Machine-learning estimates, not calculations

According to ML-predicted r2SCAN+rVV10, ThN(100)/Mo(110) has a work of separation W<sub>sep</sub> of 2.8 J m⁻².
According to ML-predicted r2SCAN+rVV10, Ir<sub>2</sub>P(110)/Ti(10-11) has a work of separation W<sub>sep</sub> of 5.37 J m⁻².
At the ML-predicted r2SCAN+rVV10 level, FePt(101)/Lu<sub>2</sub>Si<sub>2</sub>O<sub>7</sub>(110) (remark: this method failed a lab check: work of separation) shows a work of separation W<sub>sep</sub> of 1.01 J m⁻².
According to ML-predicted r2SCAN+rVV10, Ti<sub>2</sub>GaC(0001)/TiIr<sub>3</sub>(111) has a work of separation W<sub>sep</sub> of 5.69 J m⁻².
At the ML-predicted r2SCAN+rVV10 level, LaGa<sub>2</sub>(0001)/BiI<sub>3</sub>(01-12) (remark: this method failed a lab check: work of separation) shows a work of separation W<sub>sep</sub> of 2.31 J m⁻².
According to ML-predicted r2SCAN+rVV10, HfB<sub>12</sub>(100)/LaCu<sub>2</sub>(0001) has a work of separation W<sub>sep</sub> of 3.44 J m⁻².
According to ML-predicted r2SCAN+rVV10, Nb<sub>3</sub>Ge(110)/Bi<sub>4</sub>Si<sub>3</sub>O<sub>12</sub>(110) (remark: this method failed a lab check: work of separation) has a work of separation W<sub>sep</sub> of 2.9 J m⁻².
According to ML-predicted r2SCAN+rVV10, TbMg(111)/cubic LaAlO<sub>3</sub>(110) (remark: this method failed a lab check: work of separation) has a work of separation W<sub>sep</sub> of 1.66 J m⁻².
At the ML-predicted r2SCAN+rVV10 level, AuZn(110)/cubic ZrO<sub>2</sub>(110) (remark: this method failed a lab check: work of separation) shows a work of separation W<sub>sep</sub> of 1.27 J m⁻².
At the ML-predicted r2SCAN+rVV10 level, TiRu(110)/ZrAl<sub>3</sub>(101) shows a work of separation W<sub>sep</sub> of 3.78 J m⁻².
At the ML-predicted r2SCAN+rVV10 level, PtIn<sub>2</sub>(111)/Fe<sub>3</sub>Si(111) shows a work of separation W<sub>sep</sub> of 2.6 J m⁻².
At the ML-predicted r2SCAN+rVV10 level, LaRh<sub>2</sub>(111)/TiAl<sub>3</sub>(101) shows a work of separation W<sub>sep</sub> of 3.18 J m⁻².
According to ML-predicted r2SCAN+rVV10, Li(110)/Ta<sub>2</sub>B(101) (remark: this method has passed no lab check, and failed one on pairs that react) has a work of separation W<sub>sep</sub> of 2.31 J m⁻².
At the ML-predicted r2SCAN+rVV10 level, TaSb<sub>2</sub>(10-1)/PtTe<sub>2</sub>(0001) shows a work of separation W<sub>sep</sub> of 0.43 J m⁻².
At the ML-predicted r2SCAN+rVV10 level, Pm-3m HoRh(110) on P63/mmc C(0001) shows a work of separation W<sub>sep</sub> of 0.93 J m⁻².
At the ML-predicted r2SCAN+rVV10 level, YB<sub>2</sub>(10-11)/Cs<sub>2</sub>P<sub>3</sub>(001) (remark: this method failed a lab check: work of separation) shows a work of separation W<sub>sep</sub> of 0.38 J m⁻².
According to ML-predicted r2SCAN+rVV10, Pd(111)/PbSe(110) (remark: this method failed a lab check: work of separation) has a work of separation W<sub>sep</sub> of 1.85 J m⁻².
According to ML-predicted r2SCAN+rVV10, Pca21 HfO2(110) on Fm-3m BaTe(100) has a work of separation W<sub>sep</sub> of 1.24 J m⁻².
At the ML-predicted r2SCAN+rVV10 level, Sn(100)/FeP<sub>2</sub>(001) (remark: this method failed a lab check: work of separation) shows a work of separation W<sub>sep</sub> of 1.7 J m⁻².
At the ML-predicted r2SCAN+rVV10 level, TiSe(10-10)/RhSi(100) shows a work of separation W<sub>sep</sub> of 1.53 J m⁻².
At the ML-predicted r2SCAN+rVV10 level, Ce(001)/N-terminated Ti<sub>3</sub>AlN(111) (remark: this method has passed no lab check, and failed one on pairs that react) shows a work of separation W<sub>sep</sub> of 2.99 J m⁻².
According to ML-predicted r2SCAN+rVV10, cubic TaN(100)/Cu<sub>2</sub>CdGeTe<sub>4</sub>(001) (remark: this method failed a lab check: work of separation) has a work of separation W<sub>sep</sub> of 1.14 J m⁻².
According to ML-predicted r2SCAN+rVV10, NbO(100)/TaO<sub>2</sub>(110) has a work of separation W<sub>sep</sub> of 2.52 J m⁻².
According to ML-predicted r2SCAN+rVV10, TiAl(101) on LiYF4(112) (scheelite structure) (remark: this method failed a lab check: a work of adhesion's change between two substrates) has a work of separation W<sub>sep</sub> of 0.65 J m⁻².